Estimated by a model fitted to DFT

compound	functional	remark	work of separation [J/m²]
Sn(101)/DyH₂(111) junction	ML-predicted r2SCAN+rVV10	-	1.37
IrF₃(10-14)/Rb₂Te(110) junction	ML-predicted r2SCAN+rVV10	-	1.84
Mo₅Si₃(110)/NbSb₂(10-1) junction	ML-predicted r2SCAN+rVV10	-	2.27
KPrS₂(10-14)/SrS(100) junction	ML-predicted r2SCAN+rVV10	-	0.87
SbI₃(0001)/GaP(111)A junction	ML-predicted r2SCAN+rVV10	-	0.78
PtIn₂(111)/ScAs(100) junction	ML-predicted r2SCAN+rVV10	-	1.04
HfB₂(0001)/CuS(0001) junction	ML-predicted r2SCAN+rVV10	-	4.55
Pt₃Sn(111)/Ti-ended Ti₂SC(0001) interface	ML-predicted r2SCAN+rVV10	this method has passed no lab check, and failed one on pairs that react	4.9